{"formula": "NaBiF4", "sg": "I41/a", "xc": "ML-r²SCAN shifted to the HSE06 gap", "efficiency of an ideal solar cell 0.5 μm thick by direct absorption [%]": 0.0}